Approximate values from a learned model (not calculations).

| Compound | Symmetry | System | Method | Remark | (1+/0) donor level above the valence band [eV] |
|---|---|---|---|---|---|
| cubic silicon | Fd-3m | interstitial iron | ML-DFT-HSE06 | further charges may be stable | 0.6 |
| orthorhombic titanium tetrafluoride | Fdd2 | fluorine self-interstitial | ML-DD-RSH-CAM | further charges may be stable | 3.8 |
| tetragonal ordered Mg2Si0.25Sn0.75O4 | P4122 | antimony dopant on a tin site | ML-DFT-HSE06 | further charges may be stable | 4.3 |
| rhombohedral ordered LiTa0.75Nb0.25O3 | R3 | magnesium dopant on a lithium site | ML-r2SCAN with HSE06 band edges | further charges may be stable | 4.4 |
| tetragonal AgCuZnSnTe4 | I-4 | magnesium dopant on a copper site | ML-DFT-HSE06 | further charges may be stable | 0.4 |
| rhombohedral ordered Hg0.5Zn0.5Se | R3m | selenium antisite on the zinc site | ML-r2SCAN+rVV10 with HSE06 band edges | further charges may be stable | 0.3 |
| tetragonal ZnWS4 | I-4 | zinc self-interstitial | ML-DD-RSH-CAM | further charges may be stable | 1.9 |
| orthorhombic MgPdPt2O6 | Cmmm | fluorine dopant on an oxygen site | ML-r2SCAN with HSE06 band edges | further charges may be stable | 1.3 |
| hexagonal beryllium selenide | P63mc | fluorine dopant on a selenium site | ML-DFT-HSE06 | further charges may be stable | 2.8 |
| monoclinic ordered Sc0.125Al0.875N | Cm | sulfur dopant on a nitrogen site | ML-r2SCAN with HSE06 band edges | further charges may be stable | 4.5 |
| tetragonal ordered Cd0.5Zn0.5Se | I-42d | indium dopant on a cadmium site | ML-DD-RSH-CAM | further charges may be stable | 2.4 |
| Mg3GeO5 | I4/mcm | O vacancy | ML-DD-RSH-CAM | further charges may be stable | 5.1 |